## YAuZn (P2/m, No. 10)
ML-r2SCAN results
imaginary part of the dielectric function at 633 nm: 11.7

## ordered Zr2Sn0.5Ge0.5C (P-6m2, No. 187)
ML-r2SCAN results
imaginary part of the dielectric function at 633 nm: 18.0

## Rh2Al8Ge (C2/m, No. 12)
ML-r2SCAN results
imaginary part of the dielectric function at 633 nm: 31.7

## TiFe3 (Pmmn, No. 59)
ML-r2SCAN results
imaginary part of the dielectric function at 633 nm: 26.2

## In3Ca2Zn2 (C2/m)
ML-r2SCAN results
imaginary part of the dielectric function at 633 nm: 20.9

## InZr6N4 (Cmcm, No. 63)
ML-r2SCAN results
imaginary part of the dielectric function at 633 nm: 18.0

## CuZn2 (I4/mmm)
ML-r2SCAN results
imaginary part of the dielectric function at 633 nm: 8.5

## Ta3AgB (Cmcm, No. 63)
ML-r2SCAN results
imaginary part of the dielectric function at 633 nm: 21.9

## YMgSi2Ni2 (C2, No. 5)
ML-r2SCAN results
imaginary part of the dielectric function at 633 nm: 13.9

## Co6RhIr (P-6m2, No. 187)
ML-r2SCAN results
imaginary part of the dielectric function at 633 nm: 40.9

## La3GaCo2BP2 (I4mm, No. 107)
ML-r2SCAN results
imaginary part of the dielectric function at 633 nm: 15.5

## La4O3Sn (R-3m, No. 166)
ML-r2SCAN results
imaginary part of the dielectric function at 633 nm: 9.9

## Ba4PdGa (C2/c, No. 15)
ML-r2SCAN results
imaginary part of the dielectric function at 633 nm: 11.1

## ordered LiIn0.875Ga0.125Pt (R-3m, No. 166)
ML-r2SCAN results
imaginary part of the dielectric function at 633 nm: 11.3

## BaSr2Cu2Pd2 (Cm, No. 8)
ML-r2SCAN results
imaginary part of the dielectric function at 633 nm: 10.5

## Fe2Ge (P4/n)
ML-r2SCAN results
imaginary part of the dielectric function at 633 nm: 21.0